Machine-learning estimates, not calculations

wurtzite GaN, complex of Sb on the Ga sublattice and the Li interstitial at nearest-neighbour separation; ML-HSE06; Fermi-level-dependent binding energy at the valence band's top: -0.96 eV
diamond cubic Si (Fd-3m), 1NN complex of As on the Si sublattice with a single Fe interstitial; ML-HSE06; binding energy of the complex formed via As_Si(+1) + Fe_i(+1) → As_Si–Fe_i(+2): -0.45 eV
wurtzite AlN, As_N-Be_Al pair; estimated HSE06; energy lowering upon pairing, As_N(+1) + Be_Al(-1) → As_N–Be_Al(0): 1.66 eV
h-BN (P63/mmc), Ba on the B sublattice adjacent to Be at a site normally held by B; ML-estimated HSE06; binding energy (attraction positive) for Ba_B(0) + Be_B(-1) → Ba_B–Be_B(-1): 0.71 eV
monoclinic ZrO2 (P21/c), interstitial K next to interstitial vanadium (V, which isn't a vacancy); surrogate HSE06; binding energy (positive if they attract) (K_i(+1) + vanadium_i(-1) → K_i–vanadium_i(0)): 0.53 eV
monoclinic HfO2 (P21/c), single N atom replacing O paired with a single O vacancy at nearest-neighbour distance; surrogate HSE06; pair binding energy (N_O(+4) + v_O(+2) → N_O–v_O(+6)): -1.09 eV
anatase TiO2, V_O defect adjacent to the Cl interstitial; ML-HSE06; energy gain upon v_O(+2) + Cl_i(+1) → v_O–Cl_i(+3): 0.21 eV
Hf0.5Zr0.5O2 in hafnia's polar orthorhombic form, with Hf and Zr in alternate (001) planes, one Al atom in place of a host Hf atom immediately neighbouring Ta occupying one Zr site; ML-estimated HSE06; pair binding energy for a Fermi level at the conduction band's bottom: -0.22 eV
hexagonal La2O3, substitutional C on the O site in the first coordination shell of one Cu atom in an interstitial position; estimated HSE06; pair binding energy (C_O(-2) + Cu_i(+1) → C_O–Cu_i(-1)): 1.36 eV
zinc-blende gallium arsenide, complex of interstitial vanadium and interstitial O; estimated DFT-HSE06; complex binding energy (> 0 is attractive) for E_F at the VBM: 0.38 eV
alpha-quartz SiO2, interstitial K next to interstitial K; ML-predicted HSE06; binding energy (positive if they attract) (K_i(+1) + K_i(+1) → K_i–K_i(+2)): -0.95 eV
crystalline InGaZnO4, with Ga and Zn ordered in rows, Be_Zn-V_O pair; ML-predicted HSE06; binding energy (positive if they attract) (Be_Zn(0) + v_O(0) → Be_Zn–v_O(0)): -0.05 eV